Estimated by a model fitted to DFT

{"compound": "sphalerite ZnSe", "system": "tin on the zinc site next to a V_Zn vacancy", "method": "surrogate HSE06", "binding energy for Sn_Zn(0) + v_Zn(-2) → Sn_Zn–v_Zn(-2) [eV]": 0.33}
{"compound": "cubic ZnTe", "system": "Be_i-Ni_i pair", "method": "ML-HSE06", "binding energy (Fermi level at the conduction band's bottom) [eV]": 0.36}
{"compound": "diamond cubic Si", "space_group": "Fd-3m", "system": "complex of the Na_i defect and Cu at an interstitial site at nearest-neighbour separation", "method": "ML-HSE06", "binding energy (positive if they attract) (Cu_i(0) + Na_i(+1) + e⁻ → Cu_i–Na_i(0)) [eV]": 0.37}
{"compound": "B4 ZnO", "system": "Hf_Zn-C_i complex", "method": "surrogate HSE06", "binding energy (positive if they attract) (between neutral defects) [eV]": 0.52}
{"compound": "SiGe, ordered as zinc blende (the real alloy is random)", "system": "Mg_Ge-Sb_Si pair", "method": "ML-predicted HSE06", "energy gain upon Mg_Ge(0) + Sb_Si(+1) → Mg_Ge–Sb_Si(+1) [eV]": 0.74}
{"compound": "corundum (Al2O3)", "system": "Zn occupying one Al site paired with a single As atom replacing Al at nearest-neighbour distance", "method": "ML-predicted HSE06", "binding energy (positive if they attract) (As_Al(-2) + Zn_Al(-1) → As_Al–Zn_Al(-3)) [eV]": -0.63}
{"compound": "zinc-blende GaAs", "system": "substitutional Zn on the Ga sublattice beside Sr in place of one Ga atom", "method": "ML-HSE06", "binding energy (attraction positive) for Sr_Ga(-1) + Zn_Ga(-1) → Sr_Ga–Zn_Ga(-2) [eV]": -0.23}
{"compound": "rock-salt MgO", "system": "C on O's site next to Ca on Mg's site", "method": "ML-predicted HSE06", "charge-neutral pair binding energy [eV]": 0.1}
{"compound": "ZrSiO4", "space_group": "I41/amd", "system": "Mg_Si-Mg_Zr complex", "method": "ML-predicted HSE06", "binding energy (attraction positive) for Mg_Si(0) + Mg_Zr(0) → Mg_Si–Mg_Zr(0) [eV]": 1.56}
{"compound": "In0.5Ga0.5As, with In and Ga in alternate (001) planes (the real alloy is mostly random)", "system": "interstitial Cr next to interstitial K", "method": "surrogate HSE06", "defect-pair binding energy for Cr_i(+1) + K_i(+1) → Cr_i–K_i(+2) [eV]": -0.15}
{"compound": "2H-WS2", "space_group": "P63/mmc", "system": "Cl on S's site next to a vacancy of S", "method": "surrogate HSE06", "binding energy (positive if they attract) (Cl_S(0) + v_S(-1) → Cl_S–v_S(-1)) [eV]": 0.5}
{"compound": "monoclinic ZrO2", "system": "Be on Zr's site next to Mg on Zr's site", "method": "ML-HSE06", "binding energy (attraction positive) for Be_Zr(+1) + Mg_Zr(0) → Be_Zr–Mg_Zr(+1) [eV]": 1.23}
{"compound": "4H-SiC", "space_group": "P63mc", "system": "F interstitial adjacent to one Fe atom in an interstitial position", "method": "estimated HSE06", "binding energy (positive if they attract) (F_i(+1) + Fe_i(+1) → F_i–Fe_i(+2)) [eV]": 0.29}
{"compound": "cubic Sc2O3", "space_group": "Ia-3", "system": "complex of Cd on the Sc sublattice and a single Na atom replacing Sc at nearest-neighbour separation", "method": "ML-predicted HSE06", "binding energy of the pair in charge state -3 [eV]": -0.44}
{"compound": "wurtzite GaN", "system": "complex of the Si_Ga substitutional defect and an interstitial K atom at nearest-neighbour separation", "method": "ML-estimated HSE06", "neutral binding energy [eV]": -0.46}
{"compound": "HfO2", "space_group": "Pca21", "system": "Cu interstitial beside a Ca_Hf substitution", "method": "surrogate HSE06", "binding energy of the -1 complex [eV]": 0.66}